Estimates for ideal, clean interfaces

## I4/m Ba₂CaWO₆(001) grown on R3̄m KDyS₂(101̄4)
ML-r2SCAN+rVV10 results
separation work: 1.2 J m⁻²